All results below come from a machine-learned surrogate that estimates what the named method would give; none is a calculation or measurement. Some random noise has been added.

This section concerns the As_O–Zr_i center in C-type yttrium oxide, whose Eb (> 0 is attractive) for neutral pair from neutral constituents in surrogate HSE06 is about 4.4 eV.
For diamond-cubic Ge (Fd-3m) containing the Cr_i defect attached to the vacancy-centred BV cluster, surrogate HSE06 gives the interstitial detachment energy (cost of moving the added interstitial far from the cluster, all species neutral) as 3.7 eV.
For an interface between Gd$_3$Si$_5$ and Ge(110) containing the Zr_i defect (remark: an idealized interface), the dopant segregation energy (positive if the dopant prefers the semiconductor interior to every interface site) expected from surrogate r2SCAN is -4.36 eV.
The table lists the surrogate r2SCAN dopant segregation energy for substitutional zinc at the buried interface of PtGe$_2$-covered Ge(111) (remark: an idealized interface) as -1.20 eV.
If you need the cumulative binding energy for a complex of one vacancy and three Zn and one Be on adjoining lattice sites in diamond cubic Si (remark: all defects neutral), surrogate HSE06 gives 6.7 eV.
We report the surrogate HSE06 E<sub>bind</sub> for neutral pair from neutral constituents (positive if bound) for a vacancy of Si next to Hf on Ge's site in zinc-blende SiGe (F-43m, an ordered alloy) as about 2.8 eV.
The value we adopt for the surrogate HSE06 binding energy (positive if they attract) (between neutral defects) of Liᵢ–Cu_Sn in cassiterite (tin dioxide) is 2.9 eV.
For the complex binding energy for neutral defects (> 0 is attractive) of a complex of P replacing S and B replacing Zn in zinc blende ZnS (#216), surrogate HSE06 yields 3.74 eV.
When the Na–Pt complex (Na$_\text{i}$–Pt$_\text{Si}$) in diamond cubic Si is treated with surrogate HSE06, the pair binding energy for neutral pair from neutral constituents (energy cost of separating the pair) is 1.3 eV.
If surrogate r2SCAN is used for substitutional beryllium at the buried interface of Sc$_3$RuC$_4$ (relaxed from COD 4302610)-covered Si(110) (remark: an idealized interface), the resulting segregation energy per atom (most stable interface position minus a position inside the semiconductor) is -1.2 eV.
Surrogate HSE06 | a pair made of a phosphorus-on-arsenic substitution and the hafnium interstitial (P(As)–Hfᵢ) in cubic BAs | binding energy (positive if they attract) (between neutral defects) | about 0.96 eV
